Estimates, from a fitted model

# ML-estimated band gap energy [eV]; ML-estimated mean atomic volume [Å³ per atom]; ML-estimated hardness [GPa]
K2Cd3(SnS4)2 is 2.5, 27.0, 1.6
SbOI is 2.3, 25.4, 1.4
AuAsSe4 is 1.2, 26.3, 1.0
ScAgI4O12 is 3.3, 15.17, 3.2
Ga0.1P2Al0.9In is 2.4, 22.7, 5.9
NaBi3F10 is 4.6, 13.99, 1.8
Ti0.85Os0.15S2 is 0.49, 18.69, 2.3
B0.8Si0.2As is 1.5, 15.13, 16
RbIn(SO3)2 is 4.8, 15.98, 2.5
LiFeSiO4 is 2.8, 10.33, 8
Cs2NaBr3 is 6.6, 37.4, 0.21
LiHgP3O9 is 4.8, 12.43, 3.9
BiSb2Ag7Se8 is 1.1, 24.1, 1.0
Ba2H3F is 3.2, 18.73, 2.4
Ag2GeTeO2 is 1.2, 19.21, 2.2
CaTa1.9Ru0.1As2O11 is 3.3, 14.05, 6.5